Estimates only: a machine-learned model predicted what each named method would give, and no value below is a calculation or measurement. Some random noise has been added.

The short answer is that the surrogate r²SCAN work of adhesion (energy per area to part the interface into relaxed surfaces, leaving the impurity where the energy is lower) for aluminum(111) deposited over 2.2e14 atoms/cm² of oxygen on tetragonal zirconia-structured hafnium oxide (101) (remark: not checked against measurements) is 1.0 J/m².
In this work, the relaxed separation work for the thallium(0001)/B-terminated ditungsten boride (001) boundary decorated with chlorine at 0.92 monolayer coverage (remark: not checked against measurements) at the surrogate r²SCAN level is 0.03 J/m².
The value we adopt for the surrogate r²SCAN+rVV10 work of separation after relaxation of the copper(001)/baddeleyite-structured hafnium oxide (-111) stack with 1.0e15 atoms/cm² of boron between the layers (remark: this method failed a lab check: a work of adhesion's change between two substrates) is 1.36 J/m².
In the surrogate r²SCAN+rVV10 description of the ruthenium(0001)/strontium fluoride (110) interface after the addition of 6.4e14 atoms/cm² of nitrogen (remark: this method failed a lab check: a work of adhesion's change between two substrates), the relaxed interfacial work of separation is about 0.6 J/m².
Surrogate r²SCAN work of separation (relaxed, with the impurity staying on whichever surface gives the lower energy) for an overlayer of gold(001) on baddeleyite-structured hafnium oxide (-111) with 3.4e14 atoms/cm² of chlorine at the buried interface (remark: not checked against measurements): 0.2 J/m².
For the interfacial work of separation of the aluminum(001)-on-C49-structured titanium disilicide (001) interface carrying 3.2e14 boron atoms per square centimetre (remark: not checked against measurements), surrogate r²SCAN yields about 2.06 J/m².
In this work, the relaxed work of separation for the titanium nitride (001)/N-terminated tungsten carbide-structured tantalum nitride (10-12) boundary decorated with 11.7 atoms of nitrogen per square nanometre (remark: not checked against measurements) at the surrogate r²SCAN level is 0.4 J/m².
Entry for indium(101) bonded to Al-terminated Ta2AlC(0001) with 6.1e14 nitrogen atoms per square centimetre in between (remark: this method has passed no lab check, and failed one on pairs that react): surrogate r²SCAN+rVV10 relaxed work of adhesion = 1.06 J/m².
As for a film of iron(110) on BaO-terminated barium titanate (001) with 6.3e14 chlorine atoms per square centimetre at the interface (remark: this method failed a lab check: a work of adhesion's change between two substrates), the relaxed work of separation with surrogate r²SCAN+rVV10 comes out at 0.4 J/m².
